* Ta–Ba–Bi–O glass (15.3 at.% Ta, 12.4 at.% Ba, 8.7 at.% Bi and 63.6 at.% O): ML-DFT (r2SCAN) (remark: a learned potential made the glass) static dielectric constant 16.3